* tetragonal Mg₆ZnNiAgPd in I4mm, tetragonal: ML-DFT-r2SCAN interband ε_2 at 0.5 eV 83
* monoclinic Ca₂PtPd₃ in Cm, monoclinic: ML-DFT-r2SCAN interband ε_2 at 0.5 eV 50